{"formula": "amorphous Hf49Al29Zr22 oxynitride with 8% N", "xc": "ML-r²SCAN+rVV10", "remark": "a learned potential made the glass", "density [g/cm³]": 7.2}